Estimated by a model fitted to DFT

GaN, $\mathrm{Al_{Ga}}$–$\mathrm{O_{i}}$ / surrogate HSE06 / binding energy (positive if they attract) (Fermi level at mid-gap) 0.31 eV
alpha-Al$_2$O$_3$, $\mathrm{Re_{Al}}$–$\mathrm{Zr_{Al}}$ / estimated HSE06 / binding energy (positive if they attract) (between neutral defects) 1.26 eV